ML estimates (not first-principles results):

We ran an ML model of the study of a defect (r2SCAN, against HSE06's band edges, with one trapped carrier's self-interaction removed) on Se_O in orthorhombic Al1 Nb1 O4 (space group Pbcn, no. 60) (remark: further charges may be stable) and found that its E_f(defect) at EF = (EV + EC)/2 for the most favorable chemical potentials is 2.49 eV.